Machine-learning estimates, not calculations

With ML-estimated r2SCAN+rVV10, we obtain for I4/m Ta4N5(100) on Fm-3m HfO2(111) (remark: this method failed a lab check: work of separation) a work per unit area to separate the interface into two free surfaces of 1.54 J/m2.

With ML-estimated r2SCAN+rVV10, we obtain for L12 Ni3Si(110)/sillenite Bi12GeO20(110) (remark: this method failed a lab check: work of separation) a work per unit area to separate the interface into two free surfaces of 1.83 J/m2.

With ML-estimated r2SCAN+rVV10, we obtain for Fm-3m Au(110) on Fm-3m Rh(100) a work per unit area to separate the interface into two free surfaces of 3.3 J/m2.

Calculations on hcp Tl(10-10)/orthorhombic Ti6Ge5(110) with ML-estimated r2SCAN+rVV10 yield a work per unit area to separate the interface into two free surfaces of 1.48 J/m2.

Calculations on TaN(10-11) (P-62m)/rhombohedral LaCuO3(10-14) with ML-estimated r2SCAN+rVV10 yield a work per unit area to separate the interface into two free surfaces of 4.15 J/m2.

Calculations on fcc Cu(111)/orthorhombic Ag2BaSnS4(010) with ML-estimated r2SCAN+rVV10 (remark: this method failed a lab check: work of separation) yield a work per unit area to separate the interface into two free surfaces of 1.32 J/m2.

With ML-estimated r2SCAN+rVV10, we obtain for tetragonal TiAlN2(110) [rock salt (100)]/γ′-Cu3Al(021) a work per unit area to separate the interface into two free surfaces of 1.61 J/m2.

Calculations on hexagonal ZrB2(10-11)/hexagonal TaB2(10-11) with ML-estimated r2SCAN+rVV10 yield a work per unit area to separate the interface into two free surfaces of 2.95 J/m2.

Calculations on orthorhombic Ti3B4(001)/wurtz-stannite Cu2ZnSiS4(110) with ML-estimated r2SCAN+rVV10 (remark: this method failed a lab check: work of separation) yield a work per unit area to separate the interface into two free surfaces of 1.75 J/m2.

With ML-estimated r2SCAN+rVV10, we obtain for tetragonal PaAs2(001)/cubic CaTe(100) (remark: this method failed a lab check: work of separation) a work per unit area to separate the interface into two free surfaces of 0.4 J/m2.

Calculations on hexagonal Zr3Al3C5(0001)/α-AlAsO4(0001) with ML-estimated r2SCAN+rVV10 (remark: this method failed a lab check: work of separation) yield a work per unit area to separate the interface into two free surfaces of 3.09 J/m2.

Calculations on cubic HoTe(100)/antiperovskite Ti3InN(100) with ML-estimated r2SCAN+rVV10 yield a work per unit area to separate the interface into two free surfaces of 2.15 J/m2.

Calculations on orthorhombic Ir2Si(100)/fcc Al(100) with ML-estimated r2SCAN+rVV10 yield a work per unit area to separate the interface into two free surfaces of 4.94 J/m2.

Calculations on Pm-3m PrMg(110) on Fm-3m TaC(100) with ML-estimated r2SCAN+rVV10 yield a work per unit area to separate the interface into two free surfaces of 2.22 J/m2.

With ML-estimated r2SCAN+rVV10, we obtain for hexagonal Co(0001)/tetragonal ZrO2(001) (remark: this method failed a lab check: work of separation) a work per unit area to separate the interface into two free surfaces of 1.4 J/m2.

Calculations on hexagonal Re(0001)/tetragonal InBi(102) with ML-estimated r2SCAN+rVV10 yield a work per unit area to separate the interface into two free surfaces of 2.28 J/m2.

Calculations on C15 PrMg2(111)/rhombohedral B6P(0001) with ML-estimated r2SCAN+rVV10 (remark: this method failed a lab check: work of separation) yield a work per unit area to separate the interface into two free surfaces of 3.27 J/m2.

With ML-estimated r2SCAN+rVV10, we obtain for bcc Cr(100)/cubic K2PtCl6(100) (remark: this method failed a lab check: work of separation) a work per unit area to separate the interface into two free surfaces of 1.32 J/m2.

Calculations on the Au(001)/Al-terminated AlB2(0001) interface with ML-estimated r2SCAN+rVV10 (remark: this method has passed no lab check, and failed one on pairs that react) yield a reversible work per unit area to separate the interface into two free surfaces of 3.1 J/m2.

Calculations on rhombohedral KYS2(0001)/hexagonal MoS2(0001) with ML-estimated r2SCAN+rVV10 yield a work per unit area to separate the interface into two free surfaces of 0.22 J/m2.

With ML-estimated r2SCAN+rVV10, we obtain for L10 MnPt(110)/orthorhombic AgCu2PS4(010) (remark: this method failed a lab check: work of separation) a work per unit area to separate the interface into two free surfaces of 1.62 J/m2.

Calculations on tetragonal Ta3B2(100)/fcc Ni(100) with ML-estimated r2SCAN+rVV10 yield a work per unit area to separate the interface into two free surfaces of 4.81 J/m2.

Calculations on cubic CoGa(110)/orthorhombic Sb2Se3(100) with ML-estimated r2SCAN+rVV10 (remark: this method failed a lab check: work of separation) yield a work per unit area to separate the interface into two free surfaces of 0.9 J/m2.

With ML-estimated r2SCAN+rVV10, we obtain for monoclinic Ni3Sn4(20-1)/hexagonal MgB2(0001) a work per unit area to separate the interface into two free surfaces of 3.04 J/m2.

Calculations on Pm-3m LaZn(100) on Immm CsO(011) with ML-estimated r2SCAN+rVV10 (remark: this method failed a lab check: work of separation) yield a work per unit area to separate the interface into two free surfaces of 0.3 J/m2.

With ML-estimated r2SCAN+rVV10, we obtain for Ag(001) on TiAl-ended Ti3AlN(001) (antiperovskite structure) (remark: this method has passed no lab check, and failed one on pairs that react) a reversible work per unit area to separate the interface into two free surfaces of 2.32 J/m2.

Calculations on 413 MAX phase AlTi4N3(0001)/cubic C(110) with ML-estimated r2SCAN+rVV10 (remark: this method failed a lab check: work of separation) yield a work per unit area to separate the interface into two free surfaces of 6.84 J/m2.

Calculations on P4/nmm InBi(001) on Fd-3m YNi2(100) with ML-estimated r2SCAN+rVV10 yield a work per unit area to separate the interface into two free surfaces of 2.24 J/m2.

Calculations on tetragonal Sn(110)/orthorhombic Rb2PtS2(001) with ML-estimated r2SCAN+rVV10 (remark: this method failed a lab check: work of separation) yield a work per unit area to separate the interface into two free surfaces of 0.39 J/m2.

With ML-estimated r2SCAN+rVV10, we obtain for orthorhombic Cu2GeTe3(010)/orthorhombic PbBi2S4(001) (remark: this method failed a lab check: work of separation) a work per unit area to separate the interface into two free surfaces of 0.42 J/m2.

With ML-estimated r2SCAN+rVV10, we obtain for cubic IrP3(100)/orthorhombic BaTiO3(100) a work per unit area to separate the interface into two free surfaces of 1.14 J/m2.

With ML-estimated r2SCAN+rVV10, we obtain for P-3m1 MgCl2(0001) on P3121 GaPO4(0001) a work per unit area to separate the interface into two free surfaces of 0.18 J/m2.